Estimates for ideal, clean interfaces

Co$_{2}$FeAl(111) on an AlB2-type YSi$_{2}$(10-10) substrate was studied in ML-estimated r²SCAN+rVV10, where its work of separation equals 4.08 J/m².
β-W(100) on a Pd$_{3}$P$_{2}$S$_{8}$(0001) substrate was studied in ML-estimated r²SCAN+rVV10 (remark: this method failed a lab check: work of separation), where its work of separation equals 1.82 J/m².
Within ML-estimated r²SCAN+rVV10, TiTe$_{2}$(0001) on a ZnPdF$_{6}$(0001) substrate (remark: this method failed a lab check: work of separation) is found to have a work of separation of 0.54 J/m².
P-6m2 ZrTe(10-10) on P4/nmm WO3(001) was studied in ML-estimated r²SCAN+rVV10 (remark: this method failed a lab check: work of separation), where its work of separation equals 0.71 J/m².
PtTe$_{2}$(0001) on a PtSe$_{2}$(0001) substrate was studied in ML-estimated r²SCAN+rVV10, where its work of separation equals 0.34 J/m².
Within ML-estimated r²SCAN+rVV10, CoGe(001) on a Ni$_{2}$B(211) substrate is found to have a work of separation of 3.61 J/m².
Cu(111) on a LaTe(100) substrate was studied in ML-estimated r²SCAN+rVV10, where its work of separation equals 1.62 J/m².
a Ta(110)/TaN-terminated ε-TaN-structured TaN(11−21) stack was studied in ML-estimated r²SCAN+rVV10 (remark: this method has passed no lab check, and failed one on pairs that react), where its work of separation equals 4.29 J/m².
a Sr(001)/BaO(110) stack was studied in ML-estimated r²SCAN+rVV10 (remark: this method failed a lab check: a work of adhesion's change between two substrates), where its work of separation equals 0.95 J/m².
Within ML-estimated r²SCAN+rVV10, Au(111) on a Ti$_{2}$N(210) substrate is found to have a work of separation of 3.36 J/m².
Within ML-estimated r²SCAN+rVV10, YAg(110) on a Nd$_{2}$O$_{2}$Se(0001) substrate (remark: this method failed a lab check: work of separation) is found to have a work of separation of 1.45 J/m².
Cmcm BaPdS2(110) on Fdd2 Au2O3(100) was studied in ML-estimated r²SCAN+rVV10, where its work of separation equals 1.63 J/m².